Machine-learning estimates, not calculations

When B₆O(0001) grown on La₄Ti₃O₁₂(0001) is calculated with ML-predicted r2SCAN+rVV10, the work of separation is 2.16 J/m².

We ran ML-predicted r2SCAN+rVV10 on ZrRu(111) grown on YGa₂(0001) and found that its work of separation is 3.69 J/m².

We ran ML-predicted r2SCAN+rVV10 on Cr(100) grown on TaB₂(101̄2) and found that its work of separation is 3.7 J/m².

When R32 Ni3Se2(01-12) on I41/amd HfSiO4(100) is calculated with ML-predicted r2SCAN+rVV10 (remark: this method failed a lab check: work of separation), the work of separation is 0.49 J/m².

When Sr₂NI(112̄0) grown on KSnAs(101̄0) is calculated with ML-predicted r2SCAN+rVV10, the work of separation is 0.73 J/m².

When ScSb(100) grown on Ca₄Bi₂O(001) is calculated with ML-predicted r2SCAN+rVV10 (remark: this method failed a lab check: work of separation), the work of separation is 0.56 J/m².

We ran ML-predicted r2SCAN+rVV10 on Tm(101̄0) grown on YRh₂(100) and found that its work of separation is 3.72 J/m².

When La(001) on Al-ended LiAlO2(101) (γ-LiAlO2 structure) is calculated with ML-predicted r2SCAN+rVV10 (remark: this method failed a lab check: a work of adhesion's change between two substrates), the work of separation is 2.01 J/m².

We ran ML-predicted r2SCAN+rVV10 on the Sr(001)/LiGaO₂(100) (β-NaFeO2 type) interface (remark: this method failed a lab check: a work of adhesion's change between two substrates) and found that its work of separation is 2.23 J/m².

We ran ML-predicted r2SCAN+rVV10 on P6/mmm TiB2(10-11) on Fm-3m NbC(100) and found that its work of separation is 2.73 J/m².

When YGe(111) grown on MoSe₂(0001) is calculated with ML-predicted r2SCAN+rVV10 (remark: this method failed a lab check: work of separation), the work of separation is 0.57 J/m².

We ran ML-predicted r2SCAN+rVV10 on ThRh₃(100) grown on ZnAl₂O₄(100) (remark: this method failed a lab check: work of separation) and found that its work of separation is 2.55 J/m².

We ran ML-predicted r2SCAN+rVV10 on the Cu(001)/Ti-ended Ti₂GaC(0001) (211 MAX type) interface (remark: this method has passed no lab check, and failed one on pairs that react) and found that its work of separation is 4.38 J/m².

We ran ML-predicted r2SCAN+rVV10 on the Sc(0001)/ScB₂(101̄1) (aluminium diboride type) interface (remark: this method has passed no lab check, and failed one on pairs that react) and found that its work of separation is 3.09 J/m².

When Fm-3m VN(100) on P6/mmm YSi2(10-10) is calculated with ML-predicted r2SCAN+rVV10, the work of separation is 1.52 J/m².

When Au(100) grown on SiO₂(101) [I4̄2d] is calculated with ML-predicted r2SCAN+rVV10 (remark: this method failed a lab check: work of separation), the work of separation is 1.73 J/m².

We ran ML-predicted r2SCAN+rVV10 on Mo₂C(010) grown on NiMnSb(110) and found that its work of separation is 3.24 J/m².

We ran ML-predicted r2SCAN+rVV10 on bcc W(110) grown on GaP(110) (remark: this method failed a lab check: work of separation) and found that its work of separation is 3.06 J/m².

When CsHgF₃(100) grown on CdCl₂(0001) is calculated with ML-predicted r2SCAN+rVV10, the work of separation is 0.3 J/m².

When the Ag(001)/LiCl(110) (rock salt type) interface is calculated with ML-predicted r2SCAN+rVV10 (remark: this method failed a lab check: a work of adhesion's change between two substrates), the work of separation is 0.46 J/m².

When P-3m1 TiTe2(0001) on Pm-3m TiRe(110) is calculated with ML-predicted r2SCAN+rVV10, the work of separation is 2 J/m².

When ZrRh₃(110) grown on Hf(101̄1) is calculated with ML-predicted r2SCAN+rVV10, the work of separation is 5.58 J/m².

When the Ag(001)/CdF₂(110) (fluorite type) interface is calculated with ML-predicted r2SCAN+rVV10 (remark: this method failed a lab check: a work of adhesion's change between two substrates), the work of separation is 0.93 J/m².

When Mo₃Ge(100) grown on CaMg₂N₂(101̄1) is calculated with ML-predicted r2SCAN+rVV10 (remark: this method failed a lab check: work of separation), the work of separation is 2.18 J/m².